Estimates from a network trained on simulations for materials that may not exist

With ML-r²SCAN and r²SCAN+rVV10, we obtain for Sr2CdSbAs in Cmc21 an ionic permittivity of 6.8.